# Surrogate-model predictions (not simulated directly)

Task: estimate the ML-HSE06 result for a native nitrogen interstitial in iron mononitride (FeN) (P42/mnm, no. 136) (remark: further charges may be stable).
Answer: (+1/0) defect level above the top of the valence band 0.8 eV

Q: What does ML-HSE06 give for post-perovskite NaCoF3?
A: The ε_inf is 2.2.

Q: What does ML-r2SCAN, from the Fermi surface give for Hf5BN3 (P3m1, no. 156)?
A: The directionally averaged Drude plasma energy is 3.5 eV.

Task: estimate the ML model of a dielectric-dependent hybrid + spin-orbit coupling result for the interface of NaSbO3 with LaAlxSc1−xO3 (x = 0.25) (substrate: NaNbO3(001)) (remark: this method failed a lab check).
Answer: barrier height for electrons going from NaSbO3 to LaAl0.25Sc0.75O3 3.6 eV

Task: estimate the ML-r2SCAN with HSE06 band edges result for ZrNi2Ga on Ga2AsSb(110) (remark: this method failed a lab check).
Answer: n-type Schottky barrier 0.0 eV

Task: estimate the ML-HSE06 + spin-orbit coupling result for the interface of MgS1−xSex (x = 0.625) with In0.6875Al0.3125As0.8125Sb0.1875 (substrate: InP(001)) (remark: this method failed a lab check).
Answer: barrier height for holes going from MgS0.375Se0.625 to In0.6875Al0.3125As0.8125Sb0.1875 -2.1 eV

Task: estimate the ML-r2SCAN+D3 result for amorphous Ge43As35Sb22 (remark: a learned potential made the glass).
Answer: energy of formation (E_form) 0.0 eV/atom

Task: estimate the ML-r2SCAN+rVV10 result for trigonal MgCl2 (0001) on top of tetragonal Nd2O2Te (103) (remark: this method failed a lab check).
Answer: separation work 0.3 J/m^2

Task: estimate the ML-r2SCAN+rVV10 and HSE06 result for Ba2TaTi3IrRuSe14 (P-1, no. 2).
Answer: ε(0) 23

Q: What does ML-r2SCAN+rVV10 give for face-centered cubic Rh (100) on top of orthorhombic SiS2 (010) (remark: this method failed a lab check)?
A: The separation work is 1.9 J/m^2.

Task: estimate the ML-r2SCAN with HSE06 band edges result for an oxygen vacancy in sulfur(VI) oxide (SO3) (P-1, no. 2) (in the growth environment that most promotes this defect) (remark: further charges may be stable).
Answer: defect formation energy at mid-gap 0.5 eV

Task: estimate the ML model of a dielectric-dependent hybrid + spin-orbit coupling result for the interface of PbZrxSn1−xO3 (x = 0.75) with BaTixGe1−xO3 (x = 0.25) (substrate: SrHf0.75Ti0.25O3(001)) (remark: this method failed a lab check).
Answer: barrier height for holes going from PbZr0.75Sn0.25O3 to BaTi0.25Ge0.75O3 0.6 eV

Task: estimate the ML-HSE06 + spin-orbit coupling result for AlAs0.75P0.25/Zn0.3125Cd0.1875Mg0.5S0.4375Se0.5625 on InP(001) (remark: this method failed a lab check).
Answer: barrier height for electrons going from AlAs0.75P0.25 to Zn0.3125Cd0.1875Mg0.5S0.4375Se0.5625 0.1 eV

Q: What does ML-r2SCAN+rVV10 with HSE06 band edges give for InSe monolayer on a Tl (10-10) electrode (remark: this method failed a lab check)?
A: The n-type Schottky barrier is 0.1 eV.

Q: What does ML-PBEsol give for HfFeRh2 intermetallic (Pbam, no. 55)?
A: The G is 77 GPa.

Task: estimate the ML-HSE06 result for RbNaTiO3 (C2/c).
Answer: predicted band gap 5.3 eV